Properties predicted by machine learning for real and hypothetical materials (not first-principles results):

Calculations on rhombohedral OsMg$_{2}$TlO$_{6}$ (R3) with ML-r2SCAN+U yield a bulk modulus B$_{0}$ of 153 GPa.
Calculations on tetragonal SnY$_{2}$CaN (P4/mmm) with ML-DFT (PBEsol) yield a bulk modulus B$_{0}$ of 84 GPa.
Calculations on B-type thulium(III) oxide with ML-DFT (r2SCAN) yield a bulk modulus B$_{0}$ of 170 GPa.
With ML-DFT (PBEsol), we obtain for orthorhombic Sc$_{2}$SiPd (Cmcm) a bulk modulus B$_{0}$ of 109 GPa.